# Predictions of a model fitted to DFT for real and hypothetical materials (not calculations)

Formula	Symmetry	Theory	Conduction-band effective mass [m_e]
La<sub>3</sub>Y<sub>2</sub>Er<sub>6</sub>Lu<sub>9</sub>Se<sub>30</sub>	Pna2<sub>1</sub>	ML-r2SCAN	0.9
Ba<sub>6</sub>Ca<sub>4</sub>La<sub>5</sub>In<sub>5</sub>O<sub>25</sub>	P2<sub>1</sub>	ML-r2SCAN	0.5
K2AlOHF5	P2	ML-r2SCAN+rVV10	2.6
Rb<sub>7</sub>Au<sub>5</sub>O<sub>2</sub>	Immm	ML-r2SCAN	0.5
GeSeSO<sub>2</sub>	I-42d	ML-r2SCAN+rVV10	0.9
SrUP<sub>2</sub>S<sub>8</sub>	P4<sub>2</sub>/mbc	ML-r2SCAN+rVV10	20
Ba5K2Al2IrO13Br	P63/mmc	ML-r2SCAN	10
Co<sub>5</sub>Ir<sub>2</sub>SO<sub>12</sub>	P1	ML-r2SCAN+U	5
BaGeN<sub>2</sub>	C2/c	ML-r2SCAN	0.4
CaZr<sub>6</sub>Ga<sub>4</sub>N<sub>12</sub>	Pna2<sub>1</sub>	ML-r2SCAN	1.6
ScTiGa<sub>3</sub>Fe<sub>6</sub>MoO<sub>18</sub>	P4<sub>2</sub>nm	ML-r2SCAN+U	12
AgGa(CrO<sub>4</sub>)<sub>2</sub>	C2/m	ML-r2SCAN	2.6
Pb3Te2Br2	C2/m	ML-r2SCAN+rVV10	0.3
SrAl2(SeO3)4	P-1	ML-r2SCAN	3
CsBe<sub>2</sub>H<sub>5</sub>	P4<sub>1</sub>32	ML-r2SCAN	1.2
LiNiCrF<sub>6</sub>	P4<sub>2</sub>nm	ML-r2SCAN+U	8